Approximate values from a learned model for known or invented materials.

Formula, Space group, Method, Remark, Result
"LaScO3/NaSbO3 interface, (001) orientation, at the in-plane lattice constant of SrTiO3", -, an ML model of a dielectric-dependent hybrid + spin-orbit coupling, this method failed a lab check, CBO (second layer − the first layer) -3.73 eV
Ac2W3O12, C2/c, "ML-r2SCAN, quasi-harmonic to first order", -, mean linear thermal expansion coefficient at room temperature from r2SCAN 6.5 ×10⁻⁶ K⁻¹
Ba3Ge4(201) surface, P42/mnm, ML-DFT-r2SCAN, -, electron work function 2.52 eV
a-Zn0.51In0.39Ge0.07Sn0.03Ox, -, ML-r2SCAN+rVV10, a learned potential made the glass, energy of formation ΔE_f -1.67 eV atom⁻¹